Task: estimate the ML-r²SCAN+rVV10 shifted to the HSE06 gap result for CuRb₃S₉Te (space group Cmce).
Answer: estimated optical absorption onset relative to Eg 0.113 eV

Q: What does ML-r²SCAN shifted to the HSE06 gap give for Ag2Mg2WO6 (space group C2/m)?
A: The estimated optical absorption onset relative to Eg is 0.580 eV.

Task: estimate the ML-r²SCAN shifted to the HSE06 gap result for F₈Mg₂SnZn (space group Cmmm).
Answer: estimated optical absorption onset relative to Eg 0.311 eV

Q: What does ML-r²SCAN+U shifted to the HSE06 gap give for Cs₂I₅RuU (space group I4mm)?
A: The estimated optical absorption onset relative to Eg is 0.100 eV.

Task: estimate the ML-r²SCAN shifted to the HSE06 gap result for NaLaMgTeS6 (space group P21/m).
Answer: estimated optical absorption onset relative to Eg 0.267 eV

Task: estimate the ML-r²SCAN+rVV10 shifted to the HSE06 gap result for O₂Ra₂Sb₂Se₃ (space group C2/m).
Answer: estimated optical absorption onset relative to Eg 0.113 eV

Task: estimate the ML-r²SCAN shifted to the HSE06 gap result for As₃KZn₄ (space group R3̄m).
Answer: estimated optical absorption onset relative to Eg 0.650 eV

Q: What does ML-r²SCAN+U shifted to the HSE06 gap give for MgO₂₀Ti₁₁ (space group Pm)?
A: The estimated optical absorption onset relative to Eg is 0.111 eV.

Q: What does ML-r²SCAN+rVV10 shifted to the HSE06 gap give for C₄H₈Br₂N₄Zn (space group P2₁/c)?
A: The estimated optical absorption onset relative to Eg is 0.069 eV.

Q: What does ML-r²SCAN shifted to the HSE06 gap give for CeK₈O₆ (space group R3̄)?
A: The estimated optical absorption onset relative to Eg is 0.352 eV.

Task: estimate the ML-r²SCAN shifted to the HSE06 gap result for Cr₂GdKO₈ (space group P3̄m1).
Answer: estimated optical absorption onset relative to Eg 0.144 eV

Q: What does ML-r²SCAN+rVV10 shifted to the HSE06 gap give for C₆H₂Cl₃I (space group P2₁/c)?
A: The estimated optical absorption onset relative to Eg is 0.114 eV.